a-Te0.59Ta0.41O2.21 by ML-r2SCAN+rVV10 (remark: a learned potential made the glass) => mass density 6.33 g/cc
LaIn0.5Y0.5O3/KNbO3 heterostructure on Sr0.5Pb0.5Sn0.5Ti0.5O3(001) by an ML model of a dielectric-dependent hybrid + SOC (remark: this method failed a lab check) => barrier height for electrons going from LaIn0.5Y0.5O3 to KNbO3 -3.40 eV
Na4CeY3S8 (space group R-3m) by ML-r²SCAN => CBM effective mass 0.75 m₀
Al2Te5 (space group C2/c, no. 15), (110) slab by ML-r2SCAN+rVV10 => specific surface energy 0.22 J m-2
Ti2RhSn2 (space group Im-3m) by ML-r²SCAN => E_form -0.37 eV per atom
Ag2Cs2HfS4 (space group C222, no. 21), (110) slab by ML-r2SCAN+rVV10 => specific surface energy 0.44 J m-2
Ni3Ti in contact with a-ZrO2, interfacial oxygen 4.5 nm⁻² by ML-r²SCAN (remark: a learned potential made the glass; this method failed a lab check) => effective work function of the metal on the dielectric 4.22 eV
Rb2Se2 (space group P-62m, no. 189), C atom occupying a Se lattice site (C(Se)) by ML-r2SCAN+rVV10 with HSE06 band edges (remark: further charges may be stable) => acceptor level (0/-) above Ev 2.00 eV
a-Se0.46In0.25Te0.21Ge0.08 by ML-r²SCAN (remark: a learned potential made the glass) => static dielectric constant 19.4
K/Ga2AsP (001) stack by ML-r²SCAN => γ_int -0.11 J m-2
F6Fr2LiTl (space group Fm-3m, no. 225), (110) slab by ML-r2SCAN+rVV10 => IP 7.77 eV
Ge2Lu6Mg8Ni (space group Pmm2, no. 25) by ML-r²SCAN => bulk modulus K 56 GPa